Surrogate-model predictions

1. HfZrO4 (space group Pc), Be on Zr's site next to C on O's site, an ordered alloy: surrogate HSE06 binding energy (positive if they attract) (Be_Zr(-2) + C_O(-2) → Be_Zr–C_O(-4)) -0.62 eV
2. bulk hexagonal BN, nearest-neighbour configuration of a single Na atom replacing B and the V_B defect: ML-predicted HSE06 binding energy of the neutral pair 4.54 eV
3. zinc-blende InP, single C interstitial directly beside a single Sc atom replacing In: estimated HSE06 (remark: shallow levels aren't counted) (0/-1) level measured from the valence band maximum 1.25 eV
4. hexagonal GaN, manganese replacing a gallium atom next to sulfur at a nitrogen site: ML-HSE06 (remark: shallow levels aren't counted) thermodynamic charge transition level (+2/+1) from the valence band 0.26 eV
5. monoclinic HfO2 (space group P21/c), Si on O's site next to interstitial F: surrogate HSE06 (remark: shallow levels aren't counted) transition level above valence band (+3/+1) 2.82 eV
6. GaP (space group F-43m), vanadium migration by the interstitial mechanism, zinc-blende, charge 0: ML-estimated DFT-HSE06 migration barrier 1.13 eV
7. ZB GaAs, Cl atom at an interstitial site beside a V_Ga vacancy: ML-estimated HSE06 (remark: shallow levels aren't counted) -1/-2 level, VBM-referenced 0.54 eV
8. wurtzite AlN, Sb_int in the +1 charge state: ML-estimated HSE06 energy barrier for diffusion (excluding formation) 1.63 eV
9. SnO2 (space group P42/mnm), K migration by the interstitial mechanism, rutile, charge +1: estimated HSE06 activation energy for migration 0.41 eV
10. silicon, nearest-neighbor pair of a chromium atom at an interstitial site and the silicon vacancy: surrogate HSE06 charge-neutral pair binding energy 2.87 eV
11. fluorite CaF2, vacancy left by a missing F atom in the first coordination shell of the Cr_i defect: surrogate HSE06 binding energy associated with v_F(+1) + Cr_i(0) → v_F–Cr_i(+1) 1 eV
12. CoSi2 (space group Fm-3m), fluorine hopping via vacancies, fluorite-type, on Co's site, paired with a vacancy of Co: estimated r2SCAN migration energy 2.89 eV
13. bulk 2H-WSe2, missing selenium atom paired with a manganese atom at an interstitial site: ML-predicted HSE06 (remark: shallow levels aren't counted) transition level above valence band (+1/0) 0.97 eV
14. baddeleyite (ZrO2), Ba substituting for Zr immediately neighbouring Ga occupying one Zr site: estimated HSE06 neutral-state association energy 1.72 eV
15. β-Si3N4, nearest-neighbor pair of a Li interstitial and a vacant Si site: estimated HSE06 binding energy of the -2 complex 4.13 eV
16. 3C-SiC, As on interstitial sites in charge state -1: ML-HSE06 rate-limiting migration barrier 1.8 eV
17. zinc-blende BAs, nearest-neighbor pair of a Li atom at an interstitial site and Be in place of one B atom: surrogate HSE06 equilibrium binding energy at the conduction band's bottom 0.71 eV
18. tungstenite (WS2) (space group P63/mmc), Se on S's site next to interstitial Cl: ML-predicted HSE06 complex binding energy for total charge +1 0.08 eV
19. CdTe, diffusing C interstitials [+4], zinc-blende: ML-predicted r2SCAN activation energy for migration 1.25 eV
20. cuprite Cu2O, I_O substitution paired with sulfur on the oxygen site: surrogate HSE06 binding energy of the neutral pair 0.05 eV
21. hafnon, HfSiO4, substitutional Ge on the Hf sublattice next to substitutional Sr on the Si sublattice: ML-predicted HSE06 binding energy of the neutral pair 1.45 eV
22. bixbyite In2O3, K on the In site paired with W on the In site: ML-estimated HSE06 (remark: shallow levels aren't counted) transition level above valence band (+2/+1) 0.26 eV
23. MgO (space group Fm-3m), S atom at an interstitial site in the -2 charge state, rock-salt: surrogate r2SCAN long-range migration barrier 1.7 eV
24. β-Ga2O3, first-neighbour pair formed by B occupying one Ga site and one Zr atom in place of a host Ga atom: ML-HSE06 binding energy (positive if they attract) (B_Ga(+1) + Zr_Ga(+1) → B_Ga–Zr_Ga(+2)) -0.1 eV
25. low quartz (SiO2), nearest-neighbour pair of N occupying one O site and a single Si vacancy: ML-HSE06 binding energy of the complex formed via N_O(0) + v_Si(0) → N_O–v_Si(0) 3.3 eV
26. θ-Al2O3, N(i)^+1: ML-HSE06 energy barrier for diffusion (excluding formation) 1.81 eV
27. Ge, Sn interstitial in charge state +1, diamond-cubic: ML-r2SCAN migration barrier 1.05 eV
28. rutile TiO2, interstitial Au atom, q = -1: ML-estimated r2SCAN migration enthalpy 1.16 eV
29. diamond, substitutional S on the C sublattice paired with a Li atom at an interstitial site: ML-estimated HSE06 binding energy (positive if they attract) (S_C(0) + Li_i(0) → S_C–Li_i(0)) 2.78 eV
30. rhombohedral LaAlO3 (space group R-3c), nearest-neighbour pair of Hf at a site normally held by Al and the Ca-on-La substitution: surrogate HSE06 complex binding energy for total charge +1 0.15 eV
31. bixbyite Sc2O3, single Nb atom replacing Sc in the first coordination shell of a single Li interstitial: ML-HSE06 pair binding energy (Nb_Sc(+1) + Li_i(+1) → Nb_Sc–Li_i(+2)) -0.09 eV
32. zinc-blende ZnSe (space group F-43m), one Li atom in an interstitial position and C occupying one Zn site on neighbouring sites: ML-predicted HSE06 (remark: shallow levels aren't counted) location of ε(+3/+1) above the valence band edge 0.81 eV